Approximate values from a learned model (not first-principles results).

crystal, symmetry, system, theory, remark, result
Cd1 Cu2 S4 Si1, I-42m, -, ML-r2SCAN, -, E_form -0.64 eV atom⁻¹
Cr4 La3 O16 Y1, P-4, -, ML-r2SCAN, -, electron effective mass 5.5 mₑ
Rb3RhO2, Pnma, -, ML-r2SCAN, -, E_form -1.04 eV atom⁻¹
SrHf7O9, P4/mmm, -, ML-PBEsol, -, ρ(300 K) 33.1 μΩ cm
Nb1 O4 Tl3, Pmn2_1, N(O), "an ML model of the study of a defect (r²SCAN+rVV10, against HSE06's band edges, with one trapped carrier's self-interaction removed)", further charges may be stable, "formation energy of the defect with the Fermi level at mid-gap, under growth conditions that favour it 2.96 eV"
amorphous Al₀.₄₉La₀.₃₁Si₀.₁₁Mg₀.₀₉O₁.₅₁, -, -, an ML model of a learned potential, -, density 4.14 g/cm3
B6 Ca1 Ge2, R3m, "Li(i), under the most favorable growth conditions for the defect", ML-r²SCAN with HSE06 band edges, further charges may be stable, formation energy (EF = Eg/2) 0.82 eV
N1 O5 V4, C2/m, -, ML-r2SCAN, -, E_form -2.32 eV atom⁻¹